Task: estimate the ML-r²SCAN+rVV10 with HSE06 band edges result for the HfRu(110)/tetragonal PbTiO3(100) contact (remark: this method failed a lab check).
Answer: electron barrier height 0.22 eV

Task: estimate the ML-r²SCAN+rVV10 with HSE06 band edges result for the Mn2Au(110)/PbI2(0001) [4H polytype] contact (remark: this method failed a lab check).
Answer: electron barrier height -0.27 eV

Task: estimate the ML-r²SCAN+rVV10 with HSE06 band edges result for the δ-NbN(100)/Ca4P2O(001) contact (remark: this method failed a lab check).
Answer: electron barrier height 0.40 eV

Task: estimate the ML-r²SCAN+rVV10 with HSE06 band edges result for the Nb2GaC(10-10)/La2O2Te(103) contact (remark: this method failed a lab check).
Answer: electron barrier height 1.26 eV

Task: estimate the ML-r²SCAN+rVV10 with HSE06 band edges result for the Tb(0001)/SnO2(100) contact (remark: this method failed a lab check; 4f levels left out).
Answer: electron barrier height -0.71 eV

Q: What does ML-r²SCAN+rVV10 with HSE06 band edges give for the Ti(0001)/SiGe(110) contact (remark: this method failed a lab check)?
A: The electron barrier height is 0.65 eV.

Task: estimate the ML-r²SCAN+rVV10 with HSE06 band edges result for the HfSi(001)/HgCdTe2(001) [zincblende (100)] contact (remark: this method failed a lab check).
Answer: electron barrier height -0.27 eV

Q: What does ML-r²SCAN+rVV10 with HSE06 band edges give for the V5Si3(110)/BaSnO3(100) contact (remark: this method failed a lab check)?
A: The electron barrier height is -0.75 eV.

Task: estimate the ML-r²SCAN+rVV10 with HSE06 band edges result for the Hf3AlN(021)/CuSbS2(001) contact (remark: this method failed a lab check).
Answer: electron barrier height 0.68 eV

Task: estimate the ML-r²SCAN+rVV10 with HSE06 band edges result for the Dy(10-10)/CaGa4O7(110) contact, lattice match 2 (remark: this method failed a lab check; 4f levels left out).
Answer: electron barrier height 0.11 eV

Task: estimate the ML-r²SCAN+rVV10 with HSE06 band edges result for the Cu3Ge(001)/Y3Al5O12(110) contact (remark: this method failed a lab check).
Answer: electron barrier height 2.62 eV

Task: estimate the ML-r²SCAN+rVV10 with HSE06 band edges result for R-3m Bi(0001) on F-43m TmNiSb(110) (remark: this method failed a lab check; 4f levels left out).
Answer: electron barrier height 0.21 eV